Machine-learning estimates, not calculations

ML-estimated r2SCAN+rVV10 gives tetragonal Ca4As2O (001) covered by hexagonal Mg (0001) (remark: this method failed a lab check: work of separation) an ideal work of separation of 0.7 J/m2. ML-estimated r2SCAN+rVV10 predicts that Pnma GdScO3(001) on F-43m BeS(110) has an ideal work of separation of 1.5 J/m2. ML-estimated r2SCAN+rVV10 gives Zn (0001) on a B-terminated aluminium diboride-type AlB2 (0001) substrate (remark: this method has passed no lab check, and failed one on pairs that react) an ideal work of separation of 1.5 J/m2. ML-estimated r2SCAN+rVV10 gives orthorhombic RuGa2 (001) covered by rhombohedral La4Ti3O12 (01-12) an ideal work of separation of 1.1 J/m2. ML-estimated r2SCAN+rVV10 gives Rh (111) on a Ti-terminated Mn5Si3-type Ti5Si3 (0001) substrate (remark: this method has passed no lab check, and failed one on pairs that react) an ideal work of separation of 5.3 J/m2. ML-estimated r2SCAN+rVV10 gives cubic La (111) covered by cubic Ca (110) an ideal work of separation of 1.2 J/m2. ML-estimated r2SCAN+rVV10 gives monoclinic Nb2O5 (100) covered by hexagonal Sr (0001) (remark: this method failed a lab check: work of separation) an ideal work of separation of 2.1 J/m2. ML-estimated r2SCAN+rVV10 gives hexagonal YCu5 (0001) covered by hexagonal V2AlC (0001) an ideal work of separation of 4.5 J/m2. ML-estimated r2SCAN+rVV10 gives Zr(0001) on TiN(110) (rock salt structure) (remark: this method has passed no lab check, and failed one on pairs that react) an ideal work of separation of 4.2 J/m2. ML-estimated r2SCAN+rVV10 gives cubic BaMoO3 (110) covered by orthorhombic Hf3AlN (001) an ideal work of separation of 2.4 J/m2. ML-estimated r2SCAN+rVV10 gives hexagonal MnAs (10-10) covered by L10 MnPt (101) an ideal work of separation of 2.2 J/m2. ML-estimated r2SCAN+rVV10 gives cubic SrS (100) covered by hexagonal PtSn (10-10) (remark: this method failed a lab check: work of separation) an ideal work of separation of 0.9 J/m2. ML-estimated r2SCAN+rVV10 predicts that P21/m Ta2Se3(10-1) on P-62m SrP(10-10) (remark: this method failed a lab check: work of separation) has an ideal work of separation of 0.9 J/m2. ML-estimated r2SCAN+rVV10 predicts that Pm-3m PrHg(110) on P4/mbm Nb3Si2(100) has an ideal work of separation of 2.5 J/m2. ML-estimated r2SCAN+rVV10 gives Pm-3m PaIr3(111) on Pm-3m FeNi3(111) an ideal work of separation of 4.3 J/m2. ML-estimated r2SCAN+rVV10 predicts that hexagonal Ta5N6 (0001) covered by MAX-phase Zr2InN (0001) has an ideal work of separation of 2.6 J/m2. ML-estimated r2SCAN+rVV10 predicts that C2/m Ni3Sn4(20-1) on Pmn21 Ag3PSe4(010) (remark: this method failed a lab check: work of separation) has an ideal work of separation of 1.4 J/m2. ML-estimated r2SCAN+rVV10 predicts that rhombohedral InSe (0001) covered by tetragonal Ba2PbO4 (112) has an ideal work of separation of 0.3 J/m2. ML-estimated r2SCAN+rVV10 gives Pm-3m CoAl(110) on I41/amd Mo2N(100) an ideal work of separation of 3.5 J/m2. ML-estimated r2SCAN+rVV10 gives tetragonal MnAl (001) covered by tetragonal W2B (101) an ideal work of separation of 5 J/m2. ML-estimated r2SCAN+rVV10 gives Pmmn Ag3Sn(001) on R-3m RbHoO2(0001) (remark: this method failed a lab check: work of separation) an ideal work of separation of 0.4 J/m2. ML-estimated r2SCAN+rVV10 predicts that monoclinic ZnV2O6 (201) covered by rhombohedral RbTmS2 (10-14) has an ideal work of separation of 0.9 J/m2. ML-estimated r2SCAN+rVV10 gives tetragonal Nb4N5 (100) covered by CrB-type TaB (001) an ideal work of separation of 3.2 J/m2. ML-estimated r2SCAN+rVV10 gives scheelite-type CaZnF4 (001) covered by monoclinic Ni3Sn4 (20-1) (remark: this method failed a lab check: work of separation) an ideal work of separation of 0.4 J/m2. ML-estimated r2SCAN+rVV10 predicts that cubic Mo3Si (100) covered by cubic LaSn3 (111) has an ideal work of separation of 2.7 J/m2. ML-estimated r2SCAN+rVV10 predicts that cubic SrTiO3 (100) covered by L12 CuAu3 (110) (remark: this method failed a lab check: work of separation) has an ideal work of separation of 1.2 J/m2. ML-estimated r2SCAN+rVV10 gives tetragonal SrCu2O2 (100) covered by orthorhombic AlTaO4 (010) an ideal work of separation of 1.2 J/m2. ML-estimated r2SCAN+rVV10 predicts that tetragonal NdOBr (001) covered by cubic LiCl (100) has an ideal work of separation of 0.2 J/m2. ML-estimated r2SCAN+rVV10 predicts that P-3m1 PtSe2(0001) on Cmcm YGe3(010) has an ideal work of separation of 1.8 J/m2. ML-estimated r2SCAN+rVV10 predicts that hexagonal NbSe2 (0001) covered by β-Mo2N (101) has an ideal work of separation of 2.4 J/m2. ML-estimated r2SCAN+rVV10 predicts that cubic BaNbO3 (100) covered by cubic Laves phase PrPt2 (100) has an ideal work of separation of 2.3 J/m2. ML-estimated r2SCAN+rVV10 gives Pnma Cr3C2(001) on Pbam Ru5Si3(010) an ideal work of separation of 5.2 J/m2.